Learned estimates of DFT results for possibly hypothetical materials (not simulated directly)

## Cu2ZnSiTe4(110) [I-42m] grown on Co2FeAl(100) [Fm-3m]
ML-r2SCAN+rVV10 results
remark: this method failed a lab check
work of separation W_sep: 2.19 J m⁻²

## Ho4PdZn3 (#123)
ML-r2SCAN results
shear modulus: 37.6 GPa

## NbMoC (#43), (010) surface plane
ML-r2SCAN+rVV10 results
γ_surf: 3.08 J m⁻²

## TmYO2Cl2 (Cmmm), (110) surface
ML-r2SCAN+U results
remark: 4f levels left out
ionisation energy: 7.49 eV

## amorphous hafnium germanium oxynitride (Ge/(Hf+Ge) = 0.2, N/(N+O) = 0.5)
ML-r2SCAN+rVV10 results
remark: a learned potential made the glass
E-modulus: 154 GPa

## YNi2Au3 (#216), pair of Au_Ni and Ni_Au antisite defects, charge: 0
ML-r2SCAN results
close anti-site pair energy: 0.13 eV

## AgCdAuGeTe4 (P4/nmm)
ML-r2SCAN results
predicted electronic band gap: 0.00 eV

## In2Te2Se (#44)
ML-r2SCAN results
remark: without LO-TO splitting
highest phonon wavenumber at q = 0 (without LO–TO splitting): 216 cm-1

## amorphous SiO2–HfO2 dielectric stack incorporating a layer of Lu–Tm–O with cation fractions of 50% Lu and 50% Tm
ML-r2SCAN results
remark: a learned potential made the glass; this method failed a lab check; the HfO2 is largely crystalline
ΔVt: -0.239 V

## WRh3/Ge(001) Schottky junction
ML-r2SCAN results
energy per unit interface area: 0.30 J m⁻²

## Ti5Te4/InAlAs2(110) Schottky junction
ML-r2SCAN results
energy per unit interface area: 0.34 J m⁻²

## ordered Zr1.5Ti0.5C (#160)
ML-PBEsol results
resistivity ρ at 300 K: 41.2 μΩ·cm